Estimated by a model fitted to DFT

compound, system, functional, pair binding energy at total charge -1 [eV]
4H-SiC, complex of C on the Si site and a Cu atom at an interstitial site, ML-estimated HSE06, 1.47